Surrogate-model predictions

P-3m1 Sc2C(0001) on Cmcm BaPdS2(110) was studied in surrogate r²SCAN+rVV10 (remark: this method failed a lab check: work of separation), where its work of separation per unit area equals 3.19 J/m^2.